Approximate values: calculated results with some random noise added.

System: R-3m Sr2NI(10-11) on P3121 Se(10-10); functional: approximate r²SCAN+rVV10 with HSE06 band edges; conduction band offset (Sr$_{2}$NI relative to Se): about 0.67 eV.
As for interfacial Te occupying As or P lattice sites in the In$_{0.5}$Ga$_{0.5}$As/InP(001) heterostructure (1.43 × 10¹⁴ atoms per square centimeter), the E(As site, bulk In$_{0.5}$Ga$_{0.5}$As) − E(main interface site) with approximate hybrid DFT (HSE06) comes out at about -0.07 eV.
The approximate DFT (r2SCAN) result for the activation barrier for 3D migration (upper bound) of Sn interstitial migration in orthorhombic yttrium(III) fluoride (Pnma, charge state +4) is about 1.60 eV.
Checked the approximate DFT (r2SCAN) work of separation W$_{sep}$ without relaxation for PtTa in contact with amorphous SiO$_{2}$ (remark: a learned potential made the glass) and got about 1.53 J/m2.
The approximate PBE0 functional places the (2-/4-) defect level above the top of the valence band for P on Si's site next to interstitial H in β-Si3N4 (P63/m) (remark: some electrons of P_Si–H_i(-4) may be the host's own; P_Si–H_i(-4) may not be converged) at about 5.4 eV.
We consider Zn replacing Al, Ga or In at the interface of In$_{0.5}$Al$_{0.5}$As grown on (001) In$_{0.5}$Ga$_{0.5}$As (0.72 × 10¹⁴ atoms per square centimeter), for which the approximate DFT (r2SCAN) E(solute at interface) − E(solute in bulk In$_{0.5}$Al$_{0.5}$As) is -0.2 eV.
The approximate hybrid DFT (HSE06) number for the E$_{b}$ for neutral defects (isolated defects minus complex) of a N–Li defect pair (N$_{\mathrm{O}}$–Li$_{\mathrm{i}}$) in beta-gallium sesquioxide is about 2.20 eV.
Note on an Y–vacancy defect pair (Y$_{\mathrm{La}}$–V$_{\mathrm{La}}$) in hexagonal lanthanum sesquioxide (remark: the host may rearrange around Y_La–v_La(-1)): (-/3-) defect level above the top of the valence band with approximate DFT (r2SCAN) is about 0.57 eV.
